Predictions of a model fitted to DFT for known or invented materials (not calculations).

We ran ML-r2SCAN+rVV10 on the orthorhombic W<sub>2</sub>C(010)/cubic K<sub>2</sub>O(111) interface, coincidence cell 3 (remark: this method failed a lab check) and found that its work of separation is 0.7 J/m².
When P213 PdGa(110) on P-3m1 La2O3(0001) is calculated with ML-r2SCAN+rVV10 with HSE06 band edges (remark: this method failed a lab check), the electron barrier is 2.3 eV.
We ran ML-r2SCAN with HSE06's shift on amorphous As18Te48Se34 (remark: a learned potential made the glass; this method failed a lab check) and found that its estimated Tauc gap is 0.8 eV.
We ran ML-DFT (r2SCAN) on neutral V<sub>N</sub> in Mn<sub>2</sub>FeRuN<sub>4</sub> (space group P1) (N-rich) and found that its defect formation energy is 0.7 eV.
When amorphous Ge31As20S49 is calculated with ML-r2SCAN+D3 (remark: a learned potential made the glass), the formation energy is -0.1 eV/atom.
We ran ML-DFT (r2SCAN) on LaHf<sub>2</sub>Ti<sub>2</sub>BiPb<sub>4</sub>O<sub>16</sub> (space group P-1) and found that its estimated band gap is 2.3 eV.
When ScAlSe3 (space group Pm) is calculated with ML-r2SCAN and r2SCAN+rVV10, the static permittivity is 11.
We ran ML-DFT (r2SCAN) on the (110) facet of Nb<sub>5</sub>RhOs<sub>2</sub> (space group P-4m2) and found that its work function is 4.0 eV.
We ran ML-DFT (r2SCAN) on Li6Se2S (space group P42/mnm) and found that its mean electron mass is 0.4 m_e.
We ran ML-hybrid DFT (HSE06) on Na<sub>2</sub>GeCoSe<sub>4</sub> (space group Pmc2<sub>1</sub>) and found that its estimated band gap is 2.4 eV.
We ran ML-r2SCAN+rVV10 on CsPuSiTe<sub>3</sub> (space group P-1) and found that its hole mass is 3.1 m_e.
We ran ML-DFT (r2SCAN) on Cu<sub>2</sub>FeGeSe<sub>4</sub> (space group I-4) (temperature: 300) and found that its mean lattice thermal conductivity with one isotope of each element at 300 K by the Boltzmann equation in r2SCAN is 6 W/(m K).